Machine-learning estimates.

Task: estimate the ML-HSEsol result for InCr3Te4 in P63mc, no. 186.
Answer: estimated band gap Eg 0.00 eV

Task: estimate the ML-DFT-HSE06 result for BaLuCuS3 in Cmcm.
Answer: estimated band gap Eg 2.07 eV

Q: What does ML-DFT-HSE06 give for Cs2CuTe2 in C2, no. 5?
A: The estimated band gap Eg is 0.93 eV.

Q: What does ML-DFT-HSE06 give for SbYTe2 in R-3m, no. 166?
A: The estimated band gap Eg is 0.07 eV.

Q: What does ML-HSEsol give for Nd3AsSe6 in Cmc21, no. 36 (remark: 4f levels left out)?
A: The estimated band gap Eg is 1.75 eV.

Q: What does ML-DD-RSH-CAM with spin-orbit coupling give for Ca5SrMg2Si4O16 in P3m1, no. 156?
A: The estimated band gap Eg is 8.51 eV.

Task: estimate the ML-DFT-HSE06 result for C13H13S5AsW in P-1, no. 2.
Answer: estimated band gap Eg 1.76 eV

Q: What does ML-DFT-HSE06 give for MoSi8As7Te8 in P21?
A: The estimated band gap Eg is 0.90 eV.

Q: What does ML-DFT-HSE06 give for Ac7Cu16SnO32 in P1, no. 1?
A: The estimated band gap Eg is 1.27 eV.

Task: estimate the ML-DFT-HSE06 result for Rb2Na2CaBr6 in C2/m, no. 12.
Answer: estimated band gap Eg 5.49 eV

Q: What does ML-DFT-HSE06 give for (IO2F)2·HF in P1, no. 1?
A: The estimated band gap Eg is 4.83 eV.

Task: estimate the ML-DFT-HSE06 result for C13H15NO4Zn in P-1, no. 2.
Answer: estimated band gap Eg 4.37 eV

Task: estimate the ML-DFT-HSE06 result for Ac3Ga2BS9 in Pc, no. 7.
Answer: estimated band gap Eg 3.37 eV

Q: What does ML-DFT-HSE06 give for As2O2(PO4)(P2O7) in P-1, no. 2?
A: The estimated band gap Eg is 3.18 eV.

Task: estimate the ML-HSE06+D3 result for rubicline (RbAlSi3O8).
Answer: estimated band gap Eg 6.77 eV

Task: estimate the ML-DD-r2SCANH with spin-orbit coupling result for Cu2RaHfTe4 in P-42m, no. 111.
Answer: estimated band gap Eg 2.01 eV

Task: estimate the ML-DFT-HSE06 result for Sr10U3Zn3P2O19 in P-1, no. 2.
Answer: estimated band gap Eg 2.16 eV

Task: estimate the ML-DFT-HSE06 result for MgNiB4O8 in P212121, no. 19.
Answer: estimated band gap Eg 5.37 eV

Q: What does ML-DFT-HSE06 give for YMoO4Br in P-1, no. 2?
A: The estimated band gap Eg is 2.92 eV.

Task: estimate the ML-DD-r2SCANH result for Cs2GeSi in I-4c2.
Answer: estimated band gap Eg 2.06 eV

Task: estimate the ML-DFT-HSE06 result for Al2HfS5 in I41/amd, no. 141.
Answer: estimated band gap Eg 1.75 eV

Task: estimate the ML-DFT-HSE06 result for Rb3Mn2Cl8 in C2/m, no. 12.
Answer: estimated band gap Eg 0.00 eV

Q: What does ML-DFT-HSE06 give for CsMg2I5 in P21/c, no. 14?
A: The estimated band gap Eg is 4.43 eV.

Task: estimate the ML-DFT-HSE06 result for Sc2PuCl6 in C2/m, no. 12.
Answer: estimated band gap Eg 0.57 eV

Task: estimate the ML-DFT-HSE06 result for Ba4As2Se in Pbam, no. 55.
Answer: estimated band gap Eg 1.21 eV

Q: What does ML-DFT-HSE06 give for BiP2O6F in C2221, no. 20?
A: The estimated band gap Eg is 6.04 eV.

Task: estimate the ML-DFT-HSE06 result for CsBeH3 in C2/m, no. 12.
Answer: estimated band gap Eg 5.18 eV

Q: What does ML-DFT-HSE06 give for CrTiTaO6 in Cmm2?
A: The estimated band gap Eg is 3.27 eV.

Task: estimate the ML-DFT-HSE06 result for Ba4CaIr3O12 in C2/m.
Answer: estimated band gap Eg 0.89 eV

Q: What does ML-HSE06 with spin-orbit coupling give for LiGeF3 in R3m, no. 160?
A: The estimated band gap Eg is 5.89 eV.

Q: What does ML-DFT-HSE06 give for Mn5GePo3 in P4/nmm, no. 129?
A: The estimated band gap Eg is 0.94 eV.

Q: What does ML-DFT-HSE06 give for K8Na2Ti2Mn3F24 in Cm, no. 8?
A: The estimated band gap Eg is 3.50 eV.